ML-r2SCAN+rVV10 with HSE06 band edges gives LiB₃O₅(100) covered by In(110) (remark: this method failed a lab check) a barrier height ΦBn of 2.71 eV.
ML-r2SCAN+rVV10 with HSE06 band edges gives Sb₂Se₃(100) covered by CoAl(111) (remark: this method failed a lab check) a barrier height ΦBn of 0.63 eV.